Formula	Functional	Remark	Formation energy [eV/atom]
a-Ge<sub>34</sub>Se<sub>47</sub>Te<sub>19</sub>	ML-r2SCAN+rVV10	a learned potential made the glass	-0.12
B<sub>38</sub>Fe<sub>57</sub>Sr<sub>5</sub> metallic glass	ML-r²SCAN	a learned potential made the glass	0.01
a-Si<sub>0.77</sub>C<sub>0.23</sub> (2.414 g/cm3)	ML-r2SCAN+rVV10	a learned potential made the glass	0.28
amorphous Zn53Si29Sn18 oxide	ML-r2SCAN+rVV10	a learned potential made the glass	-2.09
a-As<sub>35</sub>B<sub>36</sub>Si<sub>29</sub>	ML-r2SCAN+rVV10	a learned potential made the glass	0.05
a-In<sub>0.45</sub>W<sub>0.31</sub>Sn<sub>0.13</sub>Ga<sub>0.11</sub>O<sub>2.03</sub>	ML-r2SCAN+rVV10	a learned potential made the glass	-1.99
a-Nb<sub>0.94</sub>Ti<sub>0.06</sub>O<sub>2.47</sub>	ML-r2SCAN+rVV10	a learned potential made the glass	-2.86
Co<sub>32</sub>Cr<sub>12</sub>P<sub>36</sub>Zn<sub>20</sub> metallic glass	ML-r²SCAN	a learned potential made the glass	-0.17
a-As<sub>18</sub>Ge<sub>82</sub>	ML-r2SCAN+rVV10	a learned potential made the glass	0.16
Co<sub>72</sub>P<sub>28</sub> metallic glass	ML-r²SCAN	a learned potential made the glass	-0.20
B<sub>20</sub>Fe<sub>67</sub>Zr<sub>13</sub> metallic glass	ML-r²SCAN	a learned potential made the glass	-0.02
a-Ta<sub>0.37</sub>Zr<sub>0.27</sub>Hf<sub>0.28</sub>Y<sub>0.08</sub>O<sub>2.145</sub>	ML-r2SCAN+rVV10	a learned potential made the glass	-3.46
a-In<sub>49</sub>Si<sub>29</sub>Te<sub>22</sub>	ML-r2SCAN+rVV10	a learned potential made the glass	-0.04
a-Al<sub>0.47</sub>P<sub>0.41</sub>Zr<sub>0.12</sub>O<sub>1.97</sub>	ML-r2SCAN+rVV10	a learned potential made the glass	-2.95
a-Sn<sub>0.64</sub>In<sub>0.31</sub>Zn<sub>0.05</sub>O<sub>1.79</sub>	ML-r2SCAN+rVV10	a learned potential made the glass	-1.75
a-Al<sub>0.74</sub>B<sub>0.22</sub>Zr<sub>0.04</sub>O<sub>1.52</sub>	ML-r2SCAN+rVV10	a learned potential made the glass	-3.08